Surrogate-model predictions

At the ML-estimated r2SCAN+rVV10 level, Au(111)/TaB(111) (remark: this method has passed no lab check, and failed one on pairs that react) shows a separation work of 2.9 J m⁻².
At the ML-estimated r2SCAN+rVV10 level, C40 NbGe2(10-10) on a trigonal SnSe2(0001) substrate (remark: this method failed a lab check: work of separation) shows an ideal work of separation (W_sep) of 1.4 J m⁻².
At the ML-estimated r2SCAN+rVV10 level, Fm-3m Co2FeAl(110) on Fm-3m InTe(111) shows an ideal work of separation (W_sep) of 1.8 J m⁻².
According to ML-estimated r2SCAN+rVV10, cubic LaPb3(111) on a cubic LaSn3(111) substrate has an ideal work of separation (W_sep) of 1.4 J m⁻².
At the ML-estimated r2SCAN+rVV10 level, Pm-3m TiTc(100) on Pm-3m YMg(110) shows an ideal work of separation (W_sep) of 3.6 J m⁻².
At the ML-estimated r2SCAN+rVV10 level, hexagonal Mo2GaC(0001) on a cubic LaS(100) substrate shows an ideal work of separation (W_sep) of 2.3 J m⁻².
At the ML-estimated r2SCAN+rVV10 level, fcc Pb(111) on a hexagonal TaB2(10-11) substrate shows an ideal work of separation (W_sep) of 1.4 J m⁻².
At the ML-estimated r2SCAN+rVV10 level, cubic Rb2S(110) on a cubic SiGe(110) substrate shows an ideal work of separation (W_sep) of 0.9 J m⁻².
According to ML-estimated r2SCAN+rVV10, tetragonal TaMoN(001) on a CrB-type TaB(001) substrate has an ideal work of separation (W_sep) of 3.2 J m⁻².
At the ML-estimated r2SCAN+rVV10 level, cubic V3Sb(100) on a tetragonal HfO2(001) substrate (remark: this method failed a lab check: work of separation) shows an ideal work of separation (W_sep) of 2.1 J m⁻².
At the ML-estimated r2SCAN+rVV10 level, Bi(0001)/N-ended Ti3AlN(001) (remark: this method has passed no lab check, and failed one on pairs that react) shows a separation work of 1.5 J m⁻².
According to ML-estimated r2SCAN+rVV10, Zr(0001)/KBr(001) (remark: this method failed a lab check: a work of adhesion's change between two substrates) has a separation work of 0.7 J m⁻².
According to ML-estimated r2SCAN+rVV10, cubic YMg(110) on a cubic ZrN(100) substrate has an ideal work of separation (W_sep) of 2.2 J m⁻².
According to ML-estimated r2SCAN+rVV10, Fm-3m Co2FeAl(100) on I-4 Ni3P(100) has an ideal work of separation (W_sep) of 3.9 J m⁻².
At the ML-estimated r2SCAN+rVV10 level, tetragonal CuInS2(110) on an ilmenite-type CaSnO3(10-14) substrate shows an ideal work of separation (W_sep) of 1.1 J m⁻².
According to ML-estimated r2SCAN+rVV10, tetragonal TiGa3(001) on a TaN(10-10) (P-62m) substrate has an ideal work of separation (W_sep) of 3.8 J m⁻².
According to ML-estimated r2SCAN+rVV10, cubic ZrN(100) on a tetragonal Nb5Se4(100) substrate has an ideal work of separation (W_sep) of 0.8 J m⁻².
At the ML-estimated r2SCAN+rVV10 level, CsCl-type TmTl(111) on a cubic ZrB12(111) substrate shows an ideal work of separation (W_sep) of 3.4 J m⁻².
At the ML-estimated r2SCAN+rVV10 level, I4/mmm ZrH2(101) on Pnma HfSi(001) shows an ideal work of separation (W_sep) of 2.1 J m⁻².
At the ML-estimated r2SCAN+rVV10 level, Ba(110) on Ti-ended Ti3SiC2(0001) (312 MAX structure) (remark: this method has passed no lab check, and failed one on pairs that react) shows a separation work of 1.7 J m⁻².
According to ML-estimated r2SCAN+rVV10, Fm-3m TaN(100) on P-421m BaS3(001) (remark: this method failed a lab check: work of separation) has an ideal work of separation (W_sep) of 1.6 J m⁻².
According to ML-estimated r2SCAN+rVV10, tetragonal FePt(101) on an orthorhombic AlInN2(010) [wurtzite (10-10)] substrate (remark: this method failed a lab check: work of separation) has an ideal work of separation (W_sep) of 1.8 J m⁻².
According to ML-estimated r2SCAN+rVV10, AlB2-type YbSi2(11-21) on a fcc Al(100) substrate has an ideal work of separation (W_sep) of 1.8 J m⁻².
According to ML-estimated r2SCAN+rVV10, rutile RuO2(100) on a β-Mo2N(101) substrate has an ideal work of separation (W_sep) of 5.1 J m⁻².
According to ML-estimated r2SCAN+rVV10, hexagonal Cd(0001) on a cubic BaTe(100) substrate (remark: this method failed a lab check: work of separation) has an ideal work of separation (W_sep) of 0.6 J m⁻².
At the ML-estimated r2SCAN+rVV10 level, cubic NdSe(100) on a cubic CdSe(100) substrate (remark: this method failed a lab check: work of separation) shows an ideal work of separation (W_sep) of 1.1 J m⁻².
At the ML-estimated r2SCAN+rVV10 level, Fm-3m Ni(110) on Pm-3m AuZn(100) shows an ideal work of separation (W_sep) of 3.8 J m⁻².
At the ML-estimated r2SCAN+rVV10 level, tetragonal BaS3(100) on a monoclinic Te2O5(10-1) substrate shows an ideal work of separation (W_sep) of 0.8 J m⁻².
According to ML-estimated r2SCAN+rVV10, fcc Cu(111) on a C40 TaGe2(0001) substrate has an ideal work of separation (W_sep) of 3.2 J m⁻².
According to ML-estimated r2SCAN+rVV10, tetragonal CoSn2(101) on a β-Ta2N(10-10) substrate has an ideal work of separation (W_sep) of 2.7 J m⁻².
According to ML-estimated r2SCAN+rVV10, P4/mmm CoPt(100) on P-3m1 BaMg2As2(10-11) (remark: this method failed a lab check: work of separation) has an ideal work of separation (W_sep) of 1.9 J m⁻².
According to ML-estimated r2SCAN+rVV10, spinel Mg2GeO4(110) on a tetragonal HgCdTe2(100) [zincblende (110)] substrate has an ideal work of separation (W_sep) of 0.6 J m⁻².